Surrogate-model predictions

Calculations on a nearest-neighbor pair of a Na atom at an interstitial site and a P_Si substitution in diamond cubic Si with ML-estimated HSE06 (remark: shallow levels aren't counted) yield a thermodynamic +2/0 level above the valence band of 0.84 eV.

With ML-predicted HSE06, we obtain for the Bi_Si-Ga_Si complex in 4H-SiC a charge-neutral pair binding energy of 2.85 eV.

With ML-predicted HSE06, we obtain for the 1NN complex of an extra Ni atom between lattice sites with one Ge atom in place of a host Ga atom in zinc-blende GaAs a binding energy in the neutral charge state of 0.06 eV.

Calculations on the Al_O substitutional defect directly beside the Sc-on-Al substitution in rhombohedral LaAlO3 with surrogate HSE06 (remark: shallow levels aren't counted) yield a +1/0 thermodynamic level (from VBM) of 3.48 eV.

With ML-HSE06, we obtain for a nearest-neighbor pair of an yttrium atom occupying an aluminum site and silver in place of one aluminum atom in wurtzite AlN [P63mc] (remark: shallow levels aren't counted) a ε(0/-1) above the valence band maximum of 1.24 eV.

Calculations on vacancy-assisted Zn on Zr sites (with V_Zr) with charge -6 in ZrO2 [P42/nmc] (tetragonal) with ML-estimated r2SCAN yield a migration energy of 2.58 eV.

With ML-HSE06, we obtain for the 1NN complex of interstitial Co with Fe at an interstitial site in HfZrO4 [Pc] (an ordered alloy) (remark: shallow levels aren't counted) a ε(+3/+2) above the valence band maximum of 2.57 eV.

Calculations on a complex of a Mg substitutional on Hf and vanadium at an interstitial site in baddeleyite-type hafnium oxide with ML-HSE06 yield a pairing energy for Fermi energy at mid-gap (isolated defects minus complex) of 2.17 eV.

With estimated HSE06, we obtain for S on O's site next to Ta on Ga's site in beta-Ga2O3 [C2/m] a fixed-charge binding energy for S_O(+2) + Ta_Ga(+2) → S_O–Ta_Ga(+4) of -1.27 eV.

With surrogate HSE06, we obtain for Li substituting for Al paired with Y at an Al site in α-Al2O3 (remark: shallow levels aren't counted) a 0/-1 level below the conduction band minimum of 6.71 eV.

Calculations on an extra Fe atom between lattice sites directly beside substitutional P on the Si site in SiGe, ordered as zinc blende (the real alloy is random) with estimated HSE06 yield a binding energy for all-neutral constituents of 0.04 eV.

With surrogate r2SCAN, we obtain for interstitially diffusing Co in charge state 0 in GaN (wurtzite) a long-range migration barrier of 0.74 eV.

With ML-HSE06, we obtain for Mo substituting for Ti in the first coordination shell of a single H interstitial in rutile TiO2 (remark: shallow levels aren't counted) a ε(+3/+2) − E_V of 2.35 eV.

Calculations on one F atom in place of a host O atom and S substituting for O side by side in MgO [Fm-3m] with ML-HSE06 yield a binding energy with the Fermi level at the valence band's top of -0.68 eV.

With surrogate HSE06, we obtain for S substituting for Se paired with interstitial Li in bulk 2H-WSe2 a pair binding energy for a Fermi level at the valence band's top of -0.03 eV.

With surrogate r2SCAN, we obtain for interstitial Fe [+2] in β-Si3N4 a migration barrier of 0.35 eV.

Calculations on the 1NN complex of Sc occupying one Ga site with substitutional Ti on the In site in crystalline InGaZnO4, with Ga and Zn ordered in rows with ML-HSE06 yield a charge-conserving binding energy for Sc_Ga(0) + Ti_In(+1) → Sc_Ga–Ti_In(+1) of 0.1 eV.

With ML-predicted HSE06, we obtain for a nearest-neighbor pair of Sb replacing a Ge atom and Cl in place of one Ge atom in germanium a binding energy (positive if they attract) (Fermi level at the valence band's top) of 0.22 eV.

With ML-r2SCAN, we obtain for mobile interstitial Zr, q = +2 in bixbyite In2O3 a migration barrier of 1.81 eV.

With ML-estimated HSE06, we obtain for one C atom in place of a host S atom directly beside interstitial Li in bulk 2H-MoS2 a binding energy with pair and constituents neutral of 1.63 eV.

Calculations on P on O's site next to Si on Y's site in bixbyite Y2O3 with ML-HSE06 yield an energy released by the reaction P_O(+1) + Si_Y(+1) → P_O–Si_Y(+2) of 1.76 eV.

Calculations on the nearest-neighbour pair of the Ca-on-C substitution and the Li_i defect in diamond with ML-predicted HSE06 (remark: shallow levels aren't counted) yield a thermodynamic 0/-1 level above the valence band of 2.33 eV.

Calculations on a complex of a Cu_i interstitial and a Ni atom at an interstitial site in c-BN with ML-HSE06 (remark: shallow levels aren't counted) yield an energy of the 0/-1 transition above the valence band top of 4.51 eV.